Learned estimates of DFT results for real and hypothetical materials:

| Formula | Symmetry | Functional | Index of refraction (n) |
|---|---|---|---|
| orthorhombic Fe3Sr2O3Se2 | Pbam | ML-hybrid DFT (HSE06) | 2.3 |
| triclinic TeMoO6 | P-1 | ML-r²SCAN+U, of the electrons alone, at long wavelengths | 2.3 |